A fitted model's guesses for real and hypothetical materials (not simulated directly).

[ML-r2SCAN with hybrid band edges] film of TmO1.09N0.27 on 1L MoSe2 (remark: a learned potential made the glass; this method failed a lab check; 4f levels left out): conduction-band edge of Tm1O1.09N0.27 above that of MoSe2 = 2.55 eV
[ML-r²SCAN] monoclinic Cd3O14P2Pb2Te2 [P21/c, No. 14]: CBM effective mass = 1.34 m_0
[ML-r2SCAN+rVV10] ZrS2Cl2 [C2/m], (001) surface: ionization energy = 6.26 eV
[ML-r²SCAN] Ba5GePd7Se15 [P21/m]: direction-averaged phonon thermal conductivity of the isotopically pure crystal at 300 K from the Boltzmann transport equation with r2SCAN = 0.79 W/mK
[ML-HSE] hexagonal N2Sc2Ti [P-6m2, No. 187]: predicted bandgap energy = 0.00 eV
[ML-r²SCAN] rhombohedral CV2Zn [R3m, No. 160]: rigidity modulus = 108 GPa
[ML-r2SCAN+rVV10] cubic ScPd3 (100)/rhombohedral KTbS2 (0001) interface (remark: this method failed a lab check): W_sep = 0.44 J m-2
[ML-HSE] AsSbF8 [P21/m]: high-frequency dielectric constant ε∞ = 2.17
[ML-r2SCAN+rVV10] monoclinic Cl4Lu2O7Zn2 [C2/c, No. 15], (100) surface plane: specific surface energy = 0.48 J m-2
[ML-r²SCAN] tetragonal CaIrNiP2 [I-4m2, No. 119]: bulk modulus = 136 GPa
[ML-r2SCAN with HSE06's shift] SnGaInOx glass (Sn:Ga:In = 50:37:13) (remark: a learned potential made the glass; this method failed a lab check): predicted optical band gap Eg from the Tauc plot = 2.42 eV
[ML-r2SCAN+rVV10] monolayer phosphorene on CoSi2(111): unrelaxed work of separation W_sep = 1.28 J m-2